Estimates from a network trained on simulations for real and hypothetical materials (not simulated directly):

| Formula | Symmetry | System | Method | Remark | Result |
|---|---|---|---|---|---|
| monoclinic Ac2CuB4O10 | P21/c, monoclinic | - | ML-DFT-r2SCAN | - | hole mass 18.2 m_e |
| Y3ThPt2Se2 | R3m | (01-18) surface | an ML model of the study of adsorption in HSE06 (starting from r2SCAN+rVV10's structures) | - | adsorption energy of S by HSE06 -2.81 eV |
| hexagonal AcHSe | P63/mmc, hexagonal | Ac vacancy (VAc), in the growth environment that most promotes this defect | ML-r2SCAN with HSE06 band edges | further charges may be stable | formation energy with Fermi level in mid gap 3.67 eV |
| Sr7GeN6 | Pbcn | N vacancy | ML-DD-RSH-CAM | further charges may be stable | transition level above valence band (+1/0) 2.54 eV |
| cubic Cr | Im-3m, cubic | dilute Mo dopant | ML-DFT-r2SCAN | - | heat of solution from its element 0.59 eV |
| MgZrO3 | Pbcn | - | ML-DFT-HSE06 | - | electronic permittivity 3.70 |
| KEu(CO3)2 | P42/mcm | - | ML-DFT-r2SCAN | - | static dielectric constant 9.0 |
| amorphous bismuth oxynitride (N/(N+O) = 0.07) | - | - | ML-DFT-r2SCAN | a learned potential made the glass | static dielectric constant 25.3 |
| a-Si0.54Y0.36Ta0.1O1.87 | - | - | ML-DFT-HSE06 | a learned potential made the glass | predicted gap with tail states 5.44 eV |
| PdHfF6 | Fm-3m | - | ML-DFT-r2SCAN | - | predicted band gap 2.69 eV |
| monoclinic KAu(N3)4 | C2/c, monoclinic | - | ML-DFT-r2SCAN | - | mean electron effective mass 4.5 electron masses |
| tetragonal Sr2Fe2OS2F2 | I4/mmm, tetragonal | 300 K | ML-DFT-r2SCAN | - | isotopically pure lattice thermal conductivity 3.3 W/(m K) |